the Ca-Cu-Ga compound CaCu4Ga6 in P-6m2 was studied in ML-r2SCAN meta-GGA, where its plasma frequency equals 5.51 eV.
Within ML-r2SCAN meta-GGA, Sc4Co2Ag4Sn4Ge3 in P-4m2 is found to have a plasma frequency of 2.90 eV.
Within ML-r2SCAN meta-GGA, the lanthanum zinc germanide La2ZnGe in P21/m is found to have a plasma frequency of 2.05 eV.
the Mg-In-Zn compound Mg3InZn2 in Cmmm was studied in ML-r2SCAN meta-GGA, where its plasma frequency equals 8.67 eV.
Within ML-r2SCAN+rVV10, the lanthanum yttrium antimonide LaYSb2 in R-3m is found to have a plasma frequency of 1.71 eV.
Within ML-r2SCAN meta-GGA, the In-Sn compound In2Sn in I4/mmm is found to have a plasma frequency of 9.54 eV.
Within ML-r2SCAN meta-GGA, the strontium rhodium hafnium oxide Sr2RhHfO6 in I-4m2 is found to have a plasma energy in r2SCAN of 2.04 eV.
the La-V compound LaV3 in Cmcm was studied in ML-r2SCAN meta-GGA, where its plasma frequency equals 2.29 eV.